Surrogate-model predictions

Within estimated r2SCAN+rVV10, the TaNi2(110)/Dy2O2Te(101) interface (remark: this method failed a lab check: work of separation) is found to have an ideal work of separation (W_sep) of 1.8 J m-2.
the Pt(100)/Bi2O3(010) interface was studied in estimated r2SCAN+rVV10 (remark: this method failed a lab check: work of separation), where its ideal work of separation (W_sep) equals 1.1 J m-2.